Calculated results with some random noise added

approximate HSE06 run on m-HfO2, nearest-neighbor pair of niobium at a hafnium site and substitutional indium on the hafnium sublattice finished: binding energy (positive if they attract) (between neutral defects) = 3.87 eV
approximate HSE06 run on wurtzite AlN in P63mc, Zn-on-Al substitution and a single Ge atom replacing Al on neighbouring sites finished: binding energy (positive if they attract) (Ge_Al(+1) + Zn_Al(0) → Ge_Al–Zn_Al(+1)) = 0.11 eV